Approximate values: calculated results with some random noise added.

If approximate DFT-r2SCAN is used for F$_{\mathrm{i}}$-O$_{\mathrm{N}}$ in GaN (gallium nitride) (remark: F_i can rearrange into a lower defect), the resulting pair binding energy ((O$_{\mathrm{N}}$–F$_{\mathrm{i}}$)$^{×}$ from O$_{\mathrm{N}}^{•}$ + F$_{\mathrm{i}}$′, isolated defects minus complex) is about 0.77 eV.
Property: VBM of WTeS relative to Mo$_{0.75}$W$_{0.25}$S$_{2}$; system: a W$_{0.25}$Mo$_{0.75}$S$_{2}$/WTeS heterobilayer (remark: this method failed a lab check: barrier for holes); approximate r²SCAN+rVV10 with HSE06 band edges value: about 0.58 eV.
Approximate DFT-HSE06 | thallium occupying germanium or silicon sites at the interface of silicon grown on (001)-oriented Si$_{0.75}$Ge$_{0.25}$ (1.66×10¹⁴ per cm²) (remark: the alloy is an ordered stand-in) | segregation energy from bulk Si | -0.14 eV
The approximate HSE06 + spin-orbit coupling result for the CBM of AlSb relative to Al$_{0.625}$Ga$_{0.375}$As$_{0.125}$Sb$_{0.875}$ of Al$_{0.625}$Ga$_{0.375}$As$_{0.125}$Sb$_{0.875}$/AlSb, pseudomorphic on GaSb(001) is about 0.14 eV.
The approximate r²SCAN (VASP, relaxed) prediction for the E$_{seg}$ (bulk → site) of the Se impurity occupying Si site 1 in layer 2 of an amorphous Ti$_{0.50}$Si$_{0.50}$ contact to Si (1 Ti and 4 Si neighbors, wide sample 1) is about -1.63 eV.
The approximate DFT-HSE06 prediction for the pair binding energy (neutral pair from neutral constituents, isolated defects minus complex) of Ca on La's site next to N on O's site in rhombohedral LaAlO3 (R-3c) (remark: the host may rearrange around Ca_La–N_O(0)) is 1.31 eV.
The entry for KMnF$_{3}$ (111) covered by PrB$_{6}$ (111) (remark: this method failed a lab check: a barrier's change between two metals on one substrate; 4f levels left out) records the approximate r²SCAN+rVV10 with HSE06 band edges n-type SBH as about 3.08 eV.
In this work, the change in electron Schottky barrier height for Sb in a void on the film side of the a-Hf$_{0.50}$Si$_{0.50}$/Si interface (sample 2, site 1, coordinated by 5 Hf and 5 Si) at the approximate HSE06 + spin-orbit coupling level is -0.1 eV.
Evaluating the pair binding energy (neutral pair from neutral constituents, isolated defects minus complex) for Ga on Hf's site next to Ti on Hf's site in HfZrO4 (Pc, an ordered alloy) with approximate DFT-HSE06 gives about 0.07 eV.
